| formula | symmetry | method | spin polarisation of current [%] |
|---|---|---|---|
| Li2V3Ni12Sn3Pt12 | P3m1 | ML-r2SCAN | 18 |